# ML estimates for real and hypothetical materials

When Al0.51Te0.4La0.09Ox glass is calculated with ML-HSE06 hybrid DFT (remark: a learned potential made the glass), the predicted E_g including tail states is 4.11 eV.
We ran ML-r2SCAN+rVV10, quasi-harmonic to first order on rhombohedral silver yttrium sulfide AgYS2 (space group R-3m) and found that its r²SCAN orientation-averaged coefficient of linear thermal expansion at 300 K is 12.6 10⁻⁶/K.
We ran ML-r2SCAN meta-GGA on Ti8VBi2 (space group C2/m) and found that its predicted band gap is 0.00 eV.
We ran ML-r2SCAN meta-GGA on In0.57Al0.22Nb0.21Ox glass (remark: a learned potential made the glass) and found that its zero-frequency dielectric constant is 16.4.
We ran ML-r2SCAN meta-GGA on VRh2Cu (space group I4/mmm) and found that its G-modulus is 91 GPa.
We ran ML-r2SCAN and r2SCAN+rVV10 on orthorhombic rubidium thallium bromide RbTlBr4 (space group Pnna) and found that its static relative permittivity is 6.6.
When K2Pt(SCN)4 (space group P4212) is calculated with ML-r2SCAN meta-GGA, the effective mass of holes is 4.6 m_0.
We ran ML-HSE06 hybrid DFT on the (110) surface plane of monoclinic strontium titanium molybdenum oxide Sr2TiMoO6 (space group P2_1/c) (from the bulk band edges) and found that its ionization energy is 4.19 eV.
We ran ML-r2SCAN+rVV10 on triclinic S28 Si5 Y12 (space group P1) and found that its G-modulus is 33.1 GPa.
We ran ML-r2SCAN+rVV10 on Mg0.37Y0.36Bi0.27Ox glass (remark: a learned potential made the glass) and found that its formation energy relative to the pure elements is -2.77 eV per atom.
We ran ML-r2SCAN meta-GGA on orthorhombic intermetallic ZrPdZn2 (space group Pmmn) and found that its ΔE_f is -0.50 eV per atom.
When rhombohedral Ir1 O6 Sb3 (space group R3) is calculated with ML-HSE06 hybrid DFT, the ΔE_f is -1.10 eV per atom.
We ran ML-r2SCAN+rVV10 on Bi2Al4O9(100) on a MgF2(100) substrate (remark: this method failed a lab check) and found that its work of separation per unit area is 0.14 J/m2.
We ran ML-HSE06 hybrid DFT on LiIn2B2As3Te2 (space group I-4m2) and found that its predicted band gap is 1.16 eV.
When the (001) surface plane of tetragonal Cd3 Cs3 Cu2 P5 Rb2 (space group P4/nmm) is calculated with ML-r2SCAN+rVV10, the work function Φ is 1.52 eV.
We ran ML-HSEsol on Cs2HgGeSe4 (space group P-1) and found that its clamped-ion dielectric permittivity ε(∞) is 4.59.